Estimated by a model fitted to DFT

crystal; method; remark; work of separation [J/m²]
germanium telluride (100) [Fm-3m]/arsenic triselenide (010) [P2_1/c] interface; estimated r2SCAN+rVV10; -; 0.3
PtCoO2(0001) [R-3m]/BaMoO3(111) [Pm-3m] interface; estimated r2SCAN+rVV10; -; 5
ruthenium diboride (100) [Pmmn]/tantalum nitride (10-10) [P-62m] interface; estimated r2SCAN+rVV10; -; 3.8
niobium(110) [Im-3m]/KHoS2(10-14) [R-3m] interface; estimated r2SCAN+rVV10; this method failed a lab check: work of separation; 1.6
gold(110) [Fm-3m]/aluminum(110) [Fm-3m] interface; estimated r2SCAN+rVV10; -; 3.2
lead titanate (100) [P4mm]/barium zinc oxysulfide (010) [Cmcm] interface; estimated r2SCAN+rVV10; -; 0.7
SrNbO3(100) [Pnma]/magnesium silicide (110) [Fm-3m] interface; estimated r2SCAN+rVV10; this method failed a lab check: work of separation; 1.4
R-3m RbLuSe2(10-14) on Pm-3m CsAu(110); estimated r2SCAN+rVV10; -; 0.4